Estimated by a model fitted to DFT

Compound; Symmetry; Case; Method; Remark; Result
theta-Al2O3; C2/m; Si_Al–Ni_i center; ML-estimated HSE; -; E_b (positive = bound) for E_F = E_v + E_g/2 -0.09 eV
4H-SiC; -; Be_Si–In_C center; ML-predicted HSE; shallow levels aren't counted; E(-/2-) - E_VBM 2.39 eV
HfO2; Pca21; Mg_Hf–Se_O center; surrogate HSE; -; E_b (positive = bound) for neutral pair from neutral constituents 3.14 eV